Machine-learning estimates, not calculations

Crystal & Case & Theory & Remark & Transition level above valence band (+2/+1) [eV] \\
\hline
GaSb & (In$_{\mathrm{Ga}}$ + Mn$_{\mathrm{i}}$) complex & ML-predicted DFT-HSE06 & shallow levels aren't counted & 0.09 \\